Estimates, from a fitted model

For each compound: ML-estimated elastic constant c12 [GPa]; ML-estimated average atomic volume [Å^3]; ML-estimated bulk modulus [GPa]; ML-estimated Debye temperature [K]
In₀.₂₈₂Ga₀.₀₅Fe₂.₅₃₈O₄ 145, 10.6, 190, 534
Ho0.8Gd0.2P 32.8, 23, 90, 343
Nb₀.₆₁Ti₀.₃₉ 111, 17.8, 140, 239
Ho1.92Dy0.08Te3 23.5, 32, 49, 197
Fe₀.₉₈Mg₀.₀₂CO₃ 113, 9.8, 120, 520